Task: estimate the ML-r2SCAN result for Cu10Ni7Sn8As13 (space group Pm).
Answer: cell volume per atom 17 Å³ per atom

Task: estimate the ML-r2SCAN result for the Zn-Pd-In compound ZnPd2In (space group Fm-3m, no. 225).
Answer: cell volume per atom 16 Å³ per atom